Estimates, from a fitted model

Columns: ML-estimated formation energy [eV/atom]; ML-estimated mean atomic volume [Å³]
Rb3Cu20Te13: -0.29, 22.1
Co2TiV: -0.30, 12.73
CaF6Ir: -2.58, 14.96
Nd2Ag2Sn2ClF11: -2.82, 15.69
LuBrS: -2.24, 27.6
Ba2Si5N8: -1.38, 12.67
Sr5Nb4Ti3O21: -3.26, 13.01
C4CdF6: -1.35, 13.55